Estimated by a model fitted to DFT

surrogate r2SCAN+rVV10 gives Im-3m W(110) on I-42d AgInTe2(001) (remark: this method failed a lab check: work of separation) a separation work of 2.4 J m⁻². surrogate r2SCAN+rVV10 gives the ZnO(0001)A (P63mc)/YNiSb(110) (F-43m) interface a separation work of 2.4 J m⁻². surrogate r2SCAN+rVV10 gives Cmcm TaB(001) on Fm-3m ScB12(111) a separation work of 5.4 J m⁻². surrogate r2SCAN+rVV10 gives the Cu2ZnSiTe4(001) (I-42m)/Nb2Se9(001) (P-1) interface a separation work of 0.6 J m⁻². surrogate r2SCAN+rVV10 predicts that I4/mcm Ta2B(001) on Fm-3m ZrN(100) has a separation work of 2.8 J m⁻². surrogate r2SCAN+rVV10 predicts that P63/mmc Ti2AlN(0001) on F-43m LuNiSb(110) (remark: this method failed a lab check: work of separation) has a separation work of 3.4 J m⁻². surrogate r2SCAN+rVV10 gives Zr(0001) in contact with tungsten carbide-type MoC(10−11) (remark: this method has passed no lab check, and failed one on pairs that react) an ideal work of separation (W_sep) of 4.4 J m⁻². surrogate r2SCAN+rVV10 gives Ti(0001) in contact with β-NaFeO2-type LiGaO2(010) (remark: this method failed a lab check: a work of adhesion's change between two substrates) an ideal work of separation (W_sep) of 3.7 J m⁻². surrogate r2SCAN+rVV10 predicts that the RbAgO(110) (I4/mmm)/SrMg2Bi2(10-11) (P-3m1) interface has a separation work of 0.7 J m⁻². surrogate r2SCAN+rVV10 gives the Ta5Si3(101) (I4/mcm)/CaSb2O6(10-11) (P-31m) interface (remark: this method failed a lab check: work of separation) a separation work of 3.2 J m⁻². surrogate r2SCAN+rVV10 gives the Cu2ZnSnS4(001) (I-4)/SrN2O6(100) (Pa-3) interface a separation work of 0.4 J m⁻². surrogate r2SCAN+rVV10 predicts that the KI(100) (Fm-3m)/ZrO2(001) (P42/nmc) interface has a separation work of 0.4 J m⁻².